Values estimated by a neural network for real and hypothetical materials (not calculations):

| crystal | space group | system | functional | remark | (0/-1) CTL above the VBM [eV] |
|---|---|---|---|---|---|
| Bi3AlN4 | Cm | N on Al's site | ML-HSE06 hybrid DFT | further charges may be stable | 1.05 |
| GaAlN2 | Pmc21 | N on Ga's site | ML-DD-RSH-CAM | further charges may be stable | 2.95 |
| AuFrS2 | I-42d | substitutional Fe impurity at the Fr site | ML-HSE06 hybrid DFT | further charges may be stable | 1.77 |
| CsSmCdS3 | Cmcm | S on Cs's site | ML-DD-RSH-CAM | further charges may be stable; 4f levels left out | 1.55 |
| barium fluoride | Fm-3m | interstitial H | ML-r2SCAN with HSE06 band edges | further charges may be stable | 5.89 |
| ScSe3Si | R-3 | substitutional N impurity at the Se site | ML-r2SCAN+rVV10 with HSE06 band edges | further charges may be stable | 0.51 |
| calcium pyrovanadate | C2/c | vanadium vacancy | ML-HSE06 hybrid DFT | further charges may be stable | 2.71 |
| CaHfN2 | I41/amd | Ca on N's site | ML-r2SCAN with HSE06 band edges | further charges may be stable | 1.40 |
| gallium antimonide | P6_3mc | substitutional Sn impurity at the Sb site | ML-r2SCAN+rVV10 with HSE06 band edges | further charges may be stable | 0.00 |
| As4Cd2GeSi | I-4 | substitutional N impurity at the Ge site | ML-r2SCAN+rVV10 with HSE06 band edges | further charges may be stable | 0.61 |
| Li2O2 | P-62m | N on O's site | ML-r2SCAN with HSE06 band edges | further charges may be stable | 3.05 |
| ordered W0.5Mo0.5S2 | Cmm2 | substitutional Nb impurity at the W site | ML-HSE06 hybrid DFT | further charges may be stable | 0.09 |
| Ge2S8SiSn | I-4 | substitutional N impurity at the S site | ML-r2SCAN with HSE06 band edges | further charges may be stable | 1.15 |
| AgNa3O2 | Ibam | interstitial H | ML-r2SCAN with HSE06 band edges | further charges may be stable | 1.90 |
| Ge2P2Sr | P4_2mc | substitutional C impurity at the P site | ML-r2SCAN with HSE06 band edges | further charges may be stable | 0.12 |
| BiLuSe3 | P2_1/m | Se-on-Bi antisite | ML-r2SCAN+rVV10 with HSE06 band edges | further charges may be stable | 0.85 |
| Cd3SeS2 | Fdd2 | N on Se's site | ML-HSE06 hybrid DFT | further charges may be stable | 0.42 |
| BeGa4S7 | C2 | V on S's site | ML-HSE06 hybrid DFT | further charges may be stable | 2.15 |
| silver metaphosphate | R3c | Ag vacancy | ML-r2SCAN with HSE06 band edges | further charges may be stable | 1.51 |
| Au2BaO8Sr4 | I4/mmm | substitutional Na impurity at the Sr site | ML-r2SCAN with HSE06 band edges | further charges may be stable | 0.59 |
| AlAsSi | R3m | As self-interstitial | ML-HSE06 hybrid DFT | further charges may be stable | 0.91 |
| AgBiCl2S | Cmcm | substitutional Sn impurity at the Bi site | ML-r2SCAN with HSE06 band edges | further charges may be stable | 0.22 |
| Ag2S4SiZn | Pmn2_1 | substitutional N impurity at the S site | ML-DD-RSH-CAM | further charges may be stable | 0.95 |
| calcium orthostannate | Pbam | substitutional In impurity at the Sn site | ML-r2SCAN with HSE06 band edges | further charges may be stable | 1.26 |
| GeMg3O5 | P4/ncc | substitutional Li impurity at the Mg site | ML-HSE06 hybrid DFT | further charges may be stable | 1.06 |
| Ba2O8Sn3 | C2/m | substitutional Cl impurity at the O site | ML-r2SCAN with HSE06 band edges | further charges may be stable | 3.73 |
| Ca2Ge2O9Sr4 | P1 | O vacancy | ML-r2SCAN+rVV10 with HSE06 band edges | further charges may be stable | 3.41 |
| CuLaO2 | R-3m | substitutional Mg impurity at the Cu site | ML-r2SCAN with HSE06 band edges | further charges may be stable | 2.87 |
| NaLi3Y4Se8 | P1 | N on Se's site | ML-r2SCAN with HSE06 band edges | further charges may be stable | 0.24 |
| O6Sc2Sr3 | I4/mmm | substitutional Mg impurity at the Sc site | ML-r2SCAN with HSE06 band edges | further charges may be stable | 0.70 |
| PSSe3Y | P-1 | substitutional F impurity at the S site | ML-HSE06 hybrid DFT | further charges may be stable | 1.12 |
| BCl2KO3Zn2 | R32 | substitutional S impurity at the Cl site | ML-HSE06 hybrid DFT | further charges may be stable | 3.02 |